These calculated values have been blurred a little, so none is exact

With approximate r2SCAN meta-GGA, we obtain for diffusion of interstitial titanium in zinc-blende gallium antimonide (charge state +1, unpaired electrons: 3) (remark: The search reached its limit of time before it had tried every likely hop, so a lower path is likelier than usual) a three-dimensional migration energy of 1.46 eV.